ML-r²SCAN+rVV10 predicts that In4 Sn1 Zn4 (space group I4/m, No. 87) has a reflectance at 550 nm of 86.4 %. ML-DFT (r2SCAN) gives Bi4 Na3 O12 (space group Im-3, No. 204) a reflectance at 550 nm of 16.3 %. ML-DFT (r2SCAN) predicts that Pd9NiAg2 (space group P4/mmm) has a reflectance at 550 nm of 67.1 %. ML-DFT (r2SCAN) gives Ag2 Au3 F6 (space group Fmmm, No. 69) a reflectance at 550 nm of 14.8 %. ML-DFT (r2SCAN) gives S1 Sc6 Se5 (space group C2/m, No. 12) a reflectance at 550 nm of 41.3 %. ML-DFT (r2SCAN) gives Rh4 Ru6 Sb20 Y15 (space group C2/m, No. 12) a reflectance at 550 nm of 45.9 %. ML-DFT (r2SCAN) gives La3 Sn4 Zn4 (space group Immm, No. 71) a reflectance at 550 nm of 51.1 %. ML-DFT (r2SCAN) gives Mo4NiRu2In (space group R-3m) a reflectance at 550 nm of 61.6 %. ML-DFT (r2SCAN) predicts that Sc3Ti (space group Imm2) has a reflectance at 550 nm of 55.6 %. ML-DFT (r2SCAN) predicts that Ga2 Mg4 Y1 (space group P2/m, No. 10) has a reflectance at 550 nm of 63.2 %. ML-DFT (r2SCAN) predicts that Ge3 Ir4 Os1 Ru2 Tb3 (space group Cmcm, No. 63) has a reflectance at 550 nm of 52.4 %. ML-DFT (r2SCAN) predicts that Al3 La2 Ru1 Si4 (space group P-4m2, No. 115) has a reflectance at 550 nm of 56.9 %.